These calculated values have been blurred a little, so none is exact.

Based on approximate r2SCAN, the segregation free energy at grain boundaries (ΔF_seg) for Ir alloyed with Mg (T = 850 K) is estimated at about -0.15 eV.
Estimated segregation free energy at grain boundaries (ΔF_seg) for Ta alloyed with Ge (T = 650 K) (approximate r2SCAN): about -1.08 eV.
Approximate r2SCAN predicts the segregation free energy at grain boundaries (ΔF_seg) for Co alloyed with Y (T = 450 K) to be -2.36 eV.
Our approximate r2SCAN estimate of the segregation free energy at grain boundaries (ΔF_seg) for Rh alloyed with Al (T = 500 K) is about -0.2 eV.
Turning to Hg in Ag at 650 K, the approximate r2SCAN segregation free energy at grain boundaries (ΔF_seg) amounts to -0.2 eV.
The approximate r2SCAN segregation free energy at grain boundaries (ΔF_seg) for I in Ti at 500 K is about -0.5 eV.
If you need the segregation free energy at grain boundaries (ΔF_seg) for Ir alloyed with Ta (T = 650 K), approximate r2SCAN gives -0.33 eV.
Density functional theory with approximate r2SCAN puts the segregation free energy at grain boundaries (ΔF_seg) for Pt alloyed with Au (T = 500 K) at -0.08 eV.
When Ru alloyed with Na (T = 800 K) is treated with approximate r2SCAN, the segregation free energy at grain boundaries (ΔF_seg) is about -0.85 eV.
Estimated segregation free energy at grain boundaries (ΔF_seg) for Ag alloyed with Sr (T = 800 K) (approximate r2SCAN): about -1.0 eV.
Checked the approximate r2SCAN segregation free energy at grain boundaries (ΔF_seg) for Au alloyed with Sn (T = 500 K) and got -0.52 eV.
Within the approximate r2SCAN approximation, the segregation free energy at grain boundaries (ΔF_seg) for Ta alloyed with Te (T = 600 K) takes the value -0.85 eV.
For Rh alloyed with Os (T = 550 K), the segregation free energy at grain boundaries (ΔF_seg) expected from approximate r2SCAN is -0.19 eV.
